Output of a DFT surrogate for known or invented materials (not simulated directly)

the cubic LaS (100)/cubic PbF2 (111) interface, fit 2 was studied in ML-r²SCAN+rVV10 (remark: this method failed a lab check), where its work of separation equals 1.09 J/m².